Estimates, from a fitted model

Reminder to self: ML-estimated volume per atom of Cs2RbAuO2 = 29 Å³ per atom.